Surrogate-model predictions

crystal  symmetry  system  theory  result
wurtzite ZnO  P63mc  Y on Zn's site next to a vacancy of O  ML-HSE06  binding energy (positive if they attract) (Y_Zn(+1) + v_O(0) → Y_Zn–v_O(+1)) -0.09 eV
baddeleyite-type HfO₂  -  Hf-site Nb adjacent to Hf-site Ti  surrogate HSE06  binding energy (positive if they attract) (Fermi level at the host's own trapped hole's level) -0.1 eV